crystal, symmetry, system, functional, remark, result
amorphous Si73Co21Fe6 oxide, -, -, ML-r²SCAN+rVV10, a learned potential made the glass, Young's modulus 64 GPa
amorphous SiO₂/HfO₂ stack with an oxide layer whose cations are 75% beryllium and 25% yttrium, -, -, ML-DFT-r2SCAN, a learned potential made the glass; this method failed a lab check; the HfO2 is largely crystalline, threshold shift -0.07 V
Bi2Ti2O7, C2/m, Mn on Ti's site, ML-r²SCAN with HSE06 band edges, further charges may be stable, transition level above valence band (0/-1) 1.9 eV
HfRu₂B₂, I4/mmm, -, ML-DFT-r2SCAN, -, plasma frequency 4.5 eV
"cubic CoSi₂(111) on orthorhombic Ni₂Si(100), coincidence cell 2", -, -, ML-r²SCAN+rVV10, this method failed a lab check, work of separation 3.7 J/m²
(01-11) LiNi₆Si₆ surface, P-3m1, -, ML-DFT-r2SCAN, -, work function 4.4 eV
hafnium germanate, C2, -, ML-DFT-r2SCAN, -, mean electron effective mass 0.8 electron masses
Ti(0001)/olivine-structured BeAl₂O₄(100), -, -, ML-r²SCAN+rVV10 with HSE06 band edges, -, electron barrier 4.0 eV
amorphous Ga₀.₆Er₀.₄O₁.₂₉N₀.₁₄ deposited on 4H-SiC, -, -, ML-r²SCAN with hybrid band edges, a learned potential made the glass; this method failed a lab check; 4f levels left out, electron barrier -0.5 eV
"Al–Sc–O–N glass (22.9 at.% Al, 18 at.% Sc, 55 at.% O and 4.1 at.% N)", -, -, ML-DFT-r2SCAN, a learned potential made the glass, static dielectric constant 14
RbHf2As3O12, R-3c, -, ML-PBE0, -, estimated band gap 7.2 eV
LiTa2O4N, Cmcm, -, ML-DFT-r2SCAN, -, formation energy -2.6 eV per atom
InCs₂Cl₅, P2₁/m, -, ML-DFT-HSE06, -, estimated band gap 4.7 eV
β-AlInₓGa₁₋ₓO₃ (x = 0.25)/β-Al₀.₂₅In₀.₂₅Ga₁.₅O₃ heterostructure (substrate: β-Al₁.₂₅In₀.₅Ga₀.₂₅O₃(−201)), -, -, an ML model of a dielectric-dependent hybrid with spin–orbit coupling, this method failed a lab check, hole barrier from the first layer into the second -0.2 eV
La₃Ni₇Zn₂, R-3m, -, ML-DFT-r2SCAN, -, estimated band gap 0.0 eV
K₅Ag₂Au₃S₅, I-4m2, -, ML-DFT-r2SCAN, without LO-TO splitting, highest zone-center phonon frequency 341 cm⁻¹
(11-1) Y₂FeSb surface, Cm, -, ML-DFT-r2SCAN, -, surface energy 1.0 J/m²
SrPtAl, I4/mmm, -, ML-DFT-r2SCAN, -, estimated band gap 0.0 eV
GeSiS glass (atomic ratio Ge:Si:S = 23:56:21), -, -, ML-r²SCAN with HSE06's shift, a learned potential made the glass; this method failed a lab check, estimated Tauc gap 1.2 eV
Dy₂TeSe₂, Immm, -, ML-r²SCAN+rVV10, -, mean electron effective mass 0.4 electron masses
crystalline ZrAlN₂ on an amorphous ZrO₂ substrate, -, -, ML-DFT-r2SCAN, a learned potential made the glass; this method failed a lab check, effective work function 3.5 eV
cubic PbS(100) on FeB-type ZrGe(110), -, -, ML-r²SCAN+rVV10, this method failed a lab check, work of separation 1.2 J/m²
IrAsS, P2₁3, "sulfur vacancy diffusion, ion charge: -2, path: the easiest", ML-r²SCAN on a learned potential's paths, -, migration barrier 3.5 eV
Fd-3m ZrW2(110) on P63/mmc InGaO3(0001), -, -, ML-r²SCAN+rVV10 with HSE06 band edges, this method failed a lab check, electron barrier -0.3 eV